compound	symmetry	functional	remark	estimated band gap [eV]
Rb2Ba5Tb2Cu2S10	R-3m, rhombohedral	ML-DFT-HSE06	4f levels left out	2.11
Gd4Cu2C2Br3Cl3	P6_3mc, hexagonal	ML-DFT-HSE06	-	1.68
WSb2O6	Fmm2, orthorhombic	ML-DFT-HSE06	-	2.88
HfSc3O6	R-3, rhombohedral	ML-DFT-HSE06	-	0.24
YTa4Te8	P6_3/mmc, hexagonal	ML-DFT-HSE06	-	0.00
Pt2Se3	P3_221, trigonal	ML-G0W0 with spin-orbit coupling	-	0.50
AgHg2YSe4	Cm, monoclinic	ML-DFT-HSE06	-	0.80
Eu2MgH6	P-3m1, trigonal	ML-GW (G₀W₀@r²SCAN)	-	1.21
Na2AgPbBr12	P-1, triclinic	ML-DFT-HSE06	-	1.13
ZnPd2S3	P21/m	ML-DFT-HSE06	-	0.69
Ba16WTe7O40	P-1, triclinic	ML-DFT-HSE06	-	4.33
NiP4F12	I-43m, cubic	ML-DD-RSH-CAM with spin-orbit coupling	-	9.22
CaGa2O(BO3)2	R-3c, rhombohedral	ML-DD-r²SCANH with spin-orbit coupling	-	8.24
BaMg4Se2S3	Fddd, orthorhombic	ML-DFT-HSE06	-	3.19
KSrZnBr5	C2/c, monoclinic	ML-DFT-HSE06	-	5.04
Ca3Zn3Bi2	R-3m, rhombohedral	ML-DFT-HSE06	-	0.00
RbAsF4	P21	ML-GW (G₀W₀@r²SCAN)	-	8.87
Hf2Ir2MnSe	Pm	ML-DFT-HSE06	-	0.00
Be6SiC4	P-4m2, tetragonal	ML-DFT-HSE06	-	1.46
K2Ca3Hf3Zr2N12	Pmma, orthorhombic	ML-DFT-HSE06	-	0.81
CsYHf2O6	P-31m, trigonal	ML-DFT-HSE06	-	5.93
Sr9Nb2O(CN2)N8	P-1, triclinic	ML-DFT-HSE06	-	3.05
C13H14FBrO6	P-1	ML-DFT-HSE06	-	4.07
NbOSe	P2_1/c, monoclinic	ML-DFT-HSE06	-	0.66